{"compound": "cubic NdCoSi", "space_group": "P2_13", "system": "(100) facet", "method": "ML-r2SCAN+rVV10", "work function [eV]": 3.48}
{"compound": "orthorhombic La2Fe2Rh3B4", "space_group": "Fmmm", "system": "(133) facet", "method": "ML-r²SCAN", "work function [eV]": 3.43}
{"compound": "RhTa3Nb2", "space_group": "Cmmm", "system": "(201) surface", "method": "ML-GGA-PBEsol", "work function [eV]": 4.47}
{"compound": "SrMoO3", "space_group": "Pm-3m", "system": "(110) surface", "method": "ML-r2SCAN+rVV10", "work function [eV]": 3.67}
{"compound": "SrAg3Bi2", "space_group": "C2/m", "system": "(001) surface", "method": "ML-r2SCAN+rVV10", "work function [eV]": 3.37}
{"compound": "monoclinic LaAu3Ge", "space_group": "Cm", "system": "(11-2) facet", "method": "ML-r²SCAN", "work function [eV]": 4.00}
{"compound": "hexagonal Cr3N4", "space_group": "P6_3/mmc", "system": "(10-12) facet", "method": "ML-r²SCAN", "work function [eV]": 4.63}
{"compound": "rhombohedral La3TaBi2Te4", "space_group": "R-3m", "system": "(10-17) facet", "method": "ML-r²SCAN", "work function [eV]": 3.93}